Estimated by a model fitted to DFT

tetragonal TiSrO3 (I4/mcm), Sc_Ti-Mg_Ti pair by ML-hybrid DFT (HSE06) -> binding energy Eb (positive means attraction) for Mg_Ti^{2-} + Sc_Ti^{-} -> (Mg_Ti–Sc_Ti)^{3-} -0.26 eV
ZnSe, selenium-vacancy-assisted migration of selenium-site fluorine, 1+ charge state by surrogate DFT (r2SCAN) -> migration barrier 2.18 eV
monoclinic HfO2 (P21/c), Mg_Hf-Ag_Hf pair by surrogate hybrid DFT (HSE06) (remark: shallow levels aren't counted) -> charge-state transition level (3-/4-) referenced to the VBM 2.39 eV
rutile SnO2, Zr_Sn-Te_O pair by surrogate hybrid DFT (HSE06) (remark: shallow levels aren't counted) -> charge-state transition level (6+/4+) referenced to the VBM 0.44 eV
GaAs, Y_Ga-Sb_Ga pair by ML-hybrid DFT (HSE06) -> binding energy Eb (positive means attraction) for Sb_Ga^{2+} + Y_Ga^{0} -> (Sb_Ga–Y_Ga)^{2+} 0 eV
AlAs, tantalum hopping between interstitial positions, 2+ charge state by estimated DFT (r2SCAN) -> migration barrier 2.02 eV
bixbyite Y2O3 (Ia-3), copper hopping between interstitial positions, 1- charge state by ML-predicted DFT (r2SCAN) -> migration barrier 1.13 eV
wurtzite GaN (P63mc), Ag on Ga's site next to C on N's site by ML-estimated hybrid DFT (HSE06) -> binding energy Eb (positive means attraction) for Ag_Ga^{0} + C_N^{-} -> (Ag_Ga–C_N)^{-} 0.89 eV
beta-Si3N4, O_i-K_i pair by ML-predicted hybrid DFT (HSE06) (remark: shallow levels aren't counted) -> charge-state transition level (+/-) referenced to the VBM 1.77 eV
ordered Hf0.5Zr0.5O2 (Pc), Zn_Hf-Na_Zr pair, ordered mixed crystal by ML-predicted hybrid DFT (HSE06) (remark: shallow levels aren't counted) -> charge-state transition level (-/2-) referenced to the VBM 1.38 eV
ZrSiO4 (I41/amd), N_i-Ag_Zr pair by ML-hybrid DFT (HSE06) -> binding energy Eb (positive means attraction) for neutral defects 5.29 eV
monoclinic ZrO2 (P21/c), F_i-P_Zr pair by ML-estimated hybrid DFT (HSE06) -> binding energy Eb (positive means attraction) for P_Zr^{+} + F_i^{0} -> (P_Zr–F_i)^{+} 0.6 eV
InGaZnO4 (P2/m), Ca on Zn's site next to interstitial F, an ordered alloy by surrogate hybrid DFT (HSE06) (remark: shallow levels aren't counted) -> charge-state transition level (+/0) referenced to the VBM 0.38 eV
2H-WS2 (P63/mmc), Mg on W's site next to interstitial vanadium (V, which isn't a vacancy) by surrogate hybrid DFT (HSE06) (remark: shallow levels aren't counted) -> charge-state transition level (+/0) under the CBM 1.44 eV
ordered zinc-blende Si0.5Ge0.5 (F-43m), vanadium hopping between interstitial positions, 1+ charge state by ML-estimated hybrid DFT (HSE06) -> migration barrier 1.02 eV
α-quartz SiO2 (P3221), C on O's site next to interstitial Cr by ML-hybrid DFT (HSE06) -> binding energy Eb (positive means attraction) for C_O^{-} + Cr_i^{0} -> (C_O–Cr_i)^{-} 2.87 eV